ML-DFT (r2SCAN) gives crystalline WAl on a-ZrO2, interfacial oxygen 2 nm⁻² (remark: a learned potential made the glass; this method failed a lab check) a metal gate effective work function of 3.84 eV.

ML-DFT (r2SCAN) predicts that crystalline Ru3Tc on a-HfO2 (remark: a learned potential made the glass; this method failed a lab check) has a metal gate effective work function of 4.40 eV.

ML-DFT (r2SCAN) gives crystalline Sr3TiN4 on a-HfO2 (remark: a learned potential made the glass; this method failed a lab check) a metal gate effective work function of 3.59 eV.

ML-DFT (r2SCAN) gives Ga3Zr on a-HfSiO4 (remark: a learned potential made the glass; this method failed a lab check) a metal gate effective work function of 4.17 eV.

ML-DFT (r2SCAN) predicts that PtTi on amorphous SiO2 (remark: a learned potential made the glass; this method failed a lab check) has a metal gate effective work function of 3.96 eV.

ML-DFT (r2SCAN) gives Ni3Ir on a-ZrO2 (remark: a learned potential made the glass; this method failed a lab check) a metal gate effective work function of 4.46 eV.

ML-DFT (r2SCAN) predicts that Nb3In on a-Al2O3, interfacial oxygen 2 nm⁻² (remark: a learned potential made the glass; this method failed a lab check) has a metal gate effective work function of 4.15 eV.

ML-DFT (r2SCAN) gives LaBe on a-Al2O3, interfacial oxygen 2 nm⁻² (remark: a learned potential made the glass; this method failed a lab check) a metal gate effective work function of 3.23 eV.